Machine-learning estimates for known or invented materials

1. palladium diselenide monolayer contacted by silver(110): ML-r²SCAN+rVV10 with HSE06 band edges (remark: this method failed a lab check) n-type Schottky barrier 0.69 eV
2. Sn$_2$BiF (space group P4/nmm): ML-r²SCAN+rVV10 ΔE$_f$ -0.75 eV atom⁻¹
3. PaNb$_7$B$_8$O$_{32}$ (space group I$\bar{4}$2m): ML-DFT-r2SCAN electronic dielectric constant 5.16
4. Ti4ZnC3 (space group P63/mmc): ML-DFT-PBEsol bulk modulus B$_0$ 175 GPa
5. Pd$_3$B/boron arsenide (001): ML-r²SCAN with HSE06 band edges (remark: this method failed a lab check) n-type Schottky barrier 1.42 eV
6. BeTaAlC (space group Amm2): ML-DFT-r2SCAN plasma frequency 2.85 eV
7. C$_{12}$F$_{17}$BrO$_4$ (space group P$\bar{1}$): ML-DFT-HSE06 predicted VBM–CBM gap 4.64 eV
8. gamma-sodium metaaluminate(1 0 0) surface: an ML model of the study of adsorption in HSE06+D4 (starting from r²SCAN's structures) ΔE$_{ads}$(OH) at the HSE06-D4 level -0.04 eV
9. W$_8$SnBi(1 1 2) surface (space group I4mm): ML-RPBE OH adsorption energy (RPBE) -1.06 eV
10. Cu$_2$ZnSiTe$_3$S (space group Cm), nitrogen on the sulfur site (N$_{S}$): ML-DD-RSH-CAM (remark: further charges may be stable) acceptor level (0/1−) above E$_v$ 0.04 eV
11. monolayer antimonene on Ni(100): ML-r²SCAN+rVV10 work of separation without relaxation 1.97 J/m^2
12. rhombohedral LaCuO$_3$(01$\bar{1}$2)/cubic lead sulfide (100): ML-r²SCAN+rVV10 with HSE06 band edges (remark: this method failed a lab check) n-type Schottky barrier 0.45 eV
13. Pd(001) on Al2O3(11−20) (corundum structure): ML-r²SCAN+rVV10 with HSE06 band edges n-type Schottky barrier 3.82 eV
14. YIS bilayer: ML-r²SCAN+rVV10 (remark: this method failed a lab check) W$_{sep}$ 0.194 J/m^2
15. monoclinic niobium diantimonide (20$\bar{1}$) covered by hexagonal niobium diselenide (0001): ML-r²SCAN+rVV10 (remark: this method failed a lab check) ideal work of separation 0.58 J/m^2
16. CuHg$_2$AlSe$_4$ (space group I$\bar{4}$), antisite mercury on the copper sublattice (Hg$_{Cu}$): ML-r²SCAN+rVV10 with HSE06 band edges (remark: further charges may be stable) donor level (1+/0) above E$_v$ 0.84 eV